Estimated by a model fitted to DFT

With ML-r2SCAN+rVV10, we obtain for the SrHg (110)/NiO (100) interface (remark: this method failed a lab check: work of separation) a work of separation of 0.9 J/m². Calculations on the Ru7B3 (10-10)/Ga4GeO8 (001) interface with ML-r2SCAN+rVV10 (remark: this method failed a lab check: work of separation) yield a work of separation of 2 J/m². Calculations on the Mo2N (001)/Nb2B3 (010) interface with ML-r2SCAN+rVV10 yield a work of separation of 3.9 J/m². Calculations on P4/mmm TiAlN2(001) [rock salt (100)] on Fm-3m Ar(110) with ML-r2SCAN+rVV10 (remark: this method failed a lab check: work of separation) yield a work of separation of 0.2 J/m². Calculations on the LaRu2 (110)/Cu3TaSe4 (100) interface with ML-r2SCAN+rVV10 (remark: this method failed a lab check: work of separation) yield a work of separation of 1.6 J/m². Calculations on the KNbO3 (010)/AlInAs2 (100) [zincblende (110)] interface with ML-r2SCAN+rVV10 yield a work of separation of 1.4 J/m². Calculations on the LaB6 (111)/MnPS3 (001) interface with ML-r2SCAN+rVV10 (remark: this method failed a lab check: work of separation) yield a work of separation of 0.5 J/m². Calculations on the MoSi2 (001)/Fe2B (001) interface with ML-r2SCAN+rVV10 yield a work of separation of 4.6 J/m². Calculations on the BaS (100)/NaScO2 (0001) interface with ML-r2SCAN+rVV10 yield a work of separation of 0.6 J/m². Calculations on P-4m2 CdZnTe2(001) [zincblende (100)] on I-43m Ca4Al6O13(100) with ML-r2SCAN+rVV10 yield a work of separation of 0.8 J/m². With ML-r2SCAN+rVV10, we obtain for the NbAs2 (20-1)/BaI2 (101) interface (remark: this method failed a lab check: work of separation) a work of separation of 0.6 J/m². With ML-r2SCAN+rVV10, we obtain for the YF3 (010)/SrSe (100) interface a work of separation of 0.5 J/m².